Machine-learning estimates, not calculations

estimated r2SCAN+rVV10 run on Fm-3m ScS(100) on I-4 ZnAl2Te4(100) (remark: this method failed a lab check: work of separation) finished: work of separation per unit area = 0.35 J m-2
estimated r2SCAN+rVV10 run on cubic NdHg(111)/cubic PtIn2(111) finished: work of separation per unit area = 2.03 J m-2
estimated r2SCAN+rVV10 run on tetragonal TaO2(100)/monoclinic LaNbO4(010) (remark: this method failed a lab check: work of separation) finished: work of separation per unit area = 0.54 J m-2
estimated r2SCAN+rVV10 run on cubic ScPdSb(100)/cubic CdTe(100) finished: work of separation per unit area = 1.43 J m-2
estimated r2SCAN+rVV10 run on P6/mmm TaB2(10-11) on P42/ncm AuBr(001) (remark: this method failed a lab check: work of separation) finished: work of separation per unit area = 0.44 J m-2
estimated r2SCAN+rVV10 run on orthorhombic CrB(111)/cubic Ag(111) finished: work of separation per unit area = 2.49 J m-2
estimated r2SCAN+rVV10 run on Fddd TiSi2(010) on Cmcm LaRh(010) finished: work of separation per unit area = 2.38 J m-2
estimated r2SCAN+rVV10 run on tetragonal CrO2(100)/hexagonal BaAgP(10-10) (remark: this method failed a lab check: work of separation) finished: work of separation per unit area = 1.36 J m-2
estimated r2SCAN+rVV10 run on cubic Ni(110)/cubic BeSe(110) (remark: this method failed a lab check: work of separation) finished: work of separation per unit area = 1.57 J m-2
estimated r2SCAN+rVV10 run on hexagonal PdTe(10-10)/orthorhombic PbZrO3(100) (remark: this method failed a lab check: work of separation) finished: work of separation per unit area = 0.45 J m-2
estimated r2SCAN+rVV10 run on cubic YRh2(100)/tetragonal MoSi2(110) finished: work of separation per unit area = 3.6 J m-2
estimated r2SCAN+rVV10 run on cubic LaPd3(100)/hexagonal WN(10-10) finished: work of separation per unit area = 2.34 J m-2
estimated r2SCAN+rVV10 run on P63/mmc PdTe(0001) on Pnma HfSi(001) finished: work of separation per unit area = 2.7 J m-2
estimated r2SCAN+rVV10 run on orthorhombic CaNb2O6(010)/rhombohedral MgTiO3(01-12) finished: work of separation per unit area = 1.78 J m-2
estimated r2SCAN+rVV10 run on I41/amd WB(001) on Fm-3m TaC(100) finished: work of separation per unit area = 3.85 J m-2
estimated r2SCAN+rVV10 run on trigonal Ta2C(0001)/tetragonal BPO4(100) (remark: this method failed a lab check: work of separation) finished: work of separation per unit area = 1.03 J m-2